Read every value below as a machine-learned estimate of what the stated method would give, not as a calculation or measurement. Some random noise has been added.

For the W–Li complex (W_i–Li_i) in diamond-cubic germanium, the binding energy (positive if they attract) (between neutral defects) expected from surrogate HSE06 hybrid DFT is 0.84 eV.
System: a Mg substitutional on Si paired with a Cu substitutional on Ge in zinc blende Si0.5Ge0.5 (ordered mixed crystal); functional: surrogate HSE06 hybrid DFT; binding energy of the complex (> 0 is attractive) for neutral defects: 1.7 eV.
The surrogate r²SCAN+rVV10 functional places the impurity-modified work of separation for Al(001)/VN(001) with fluorine at a dose of 5.3e14 cm^-2 between film and substrate (remark: this method has passed no lab check, and failed one on pairs that react) at about 1.2 J/m2.
With surrogate HSE06 hybrid DFT, the binding energy Eb for neutral pair from neutral constituents (isolated defects minus complex) for Zn(i)-Br(Si) in zinc-blende GeSi (F-43m, an ordered alloy) is 2.4 eV.
The surrogate r2SCAN meta-GGA result for the interface segregation energy (lowest-energy interface site minus semiconductor bulk site) of carbon on a host lattice site at the plane of contact between W<sub>5</sub>Si<sub>3</sub> and Si(111) (remark: an idealized interface) is about -1.2 eV.
We consider an interstitial vanadium atom at the interface of Nb<sub>3</sub>Ge on SiGe(110) (remark: an idealized interface), for which the surrogate r2SCAN meta-GGA bulk-to-interface segregation energy is about -1.88 eV.
For zinc substituting for Si at the interface of Si(001) with an overlayer of Cu<sub>3</sub>Se<sub>2</sub> (remark: an idealized interface), the segregation energy (final minus initial energy as the dopant leaves the semiconductor interior for the best interface site) expected from surrogate r2SCAN meta-GGA is -1.4 eV.
Applied to a single iron interstitial at an interface site in the amorphous Ca<sub>0.8</sub>Ge<sub>0.2</sub>O<sub>1.2</sub>/SiGe(001) stack (remark: an idealized interface; a learned potential made the glass), surrogate r2SCAN meta-GGA gives the segregation energy (best interface site versus semiconductor bulk, negative values favour pile-up) as about -0.4 eV.
The E_bind for neutral defects (> 0 is attractive) for the B interstitial complexed with the vanadium interstitial in InGaZnO4 (#10, an ordered alloy), according to surrogate HSE06 hybrid DFT, is -0.2 eV.
The predicted binding energy of the complex (neutral pair from neutral constituents, energy released on pairing) for a defect pair of a vacant S site and interstitial Mo in 2H-MoS₂, using surrogate HSE06 hybrid DFT, is 1.8 eV.
Checked the surrogate r2SCAN meta-GGA interface segregation energy (referenced to the dopant inside the semiconductor, negative if the best interface site attracts it) for an interface between Pd and Si(111) containing a single silver interstitial (remark: an idealized interface) and got about -2.0 eV.
